Neural-network predictions for real and hypothetical materials (not first-principles results).

- a-Si25In7Ti57Se11: ML-r²SCAN (remark: a learned potential made the glass) static dielectric constant 17.4